{"compound": "CaZrxSn1−xO3 (x = 0.25)/BaTiO3 heterojunction (substrate: Ba0.5Pb0.5Hf0.5Ti0.5O3(001))", "method": "an ML model of a dielectric-dependent hybrid+SOC", "remark": "this method failed a lab check", "hole barrier from the first layer into the second [eV]": -0.99}
{"compound": "Ti20B18N62 glass", "method": "ML-DFT (r2SCAN)", "remark": "a learned potential made the glass; the modulus is about 15% above a fully relaxed glass's", "Young's modulus [GPa]": 142}
{"compound": "PrMnTe", "space_group": "P4/nmm", "system": "neutral Pr vacancy, Pr-rich", "method": "ML-r²SCAN+rVV10", "defect formation energy [eV]": 2.34}
{"compound": "Ba0.5Sr0.5Zr0.25Hf0.75O3/LaScO3 heterojunction (substrate: BiScO3(001))", "method": "an ML model of a dielectric-dependent hybrid+SOC", "remark": "this method failed a lab check", "electron barrier from the first layer into the second [eV]": 0.80}
{"compound": "β-Al0.75Ga1.25O3/β-Al1.25In0.25Ga0.5O3 on β-Ga2O3(001)", "method": "an ML model of a dielectric-dependent hybrid+SOC", "remark": "this method failed a lab check", "electron barrier from the first layer into the second [eV]": 0.03}
{"compound": "Ti2WGa(001) surface", "space_group": "P4/mmm, #123", "method": "ML-DFT (r2SCAN)", "surface energy [J/m²]": 1.95}
{"compound": "grossular garnet Ca3Al2Si3O12", "system": "Zr incorporated on the Al sublattice", "method": "ML-DD-RSH-CAM", "remark": "further charges may be stable", "transition level above valence band (0/-1) [eV]": 8.42}
{"compound": "Li2Sr3S2F4(105) surface", "space_group": "I4/mmm, #139", "method": "ML-DFT (r2SCAN)", "ionization potential [eV]": 4.17}